formula; space group; functional; remark; result
Zn4La6O12Te; I-43m; ML-hybrid DFT (HSE06); -; predicted band gap 3.68 eV
RuIrO5; P42/mnm; ML-DFT (PBEsol); -; bulk modulus 239 GPa
Ba6 F30 Ti3 Y2; P2_1/m, No. 11; ML-hybrid DFT (HSE06); -; predicted band gap 6.19 eV
rhombohedral As(0001)/fcc Cu(111) stack, fit 3; -; ML-r²SCAN+rVV10; this method failed a lab check; work of separation 1.41 J/m²